formula & theory & remark & result \\
\hline
NiAl(110)–α-In$_{2}$Se$_{3}$ monolayer (tetrahedral In down) interface & ML-r2SCAN+rVV10 & - & unrelaxed work of separation W$_{sep}$ 0.34 J m⁻² \\
NbSe$_{2}$(0001) (P6$_{3}$/mmc) deposited on Fe$_{3}$Al$_{2}$Si$_{3}$(001) (P-1) & ML-r2SCAN+rVV10 with HSE06 band edges & this method failed a lab check & n-type Schottky barrier 0.68 eV \\